Machine-learning estimates, not calculations

compound	system	functional	remark	result
2H-WSe2	single P atom replacing Se in the first coordination shell of Ti at a site normally held by W	surrogate HSE06	shallow levels aren't counted	transition level below conduction band (0/-1) 1.16 eV
Ge-I	Zn substituting for Ge directly beside a vacancy left by a missing Ge atom	ML-estimated HSE06	shallow levels aren't counted	0/-1 thermodynamic level below the CBM 0.69 eV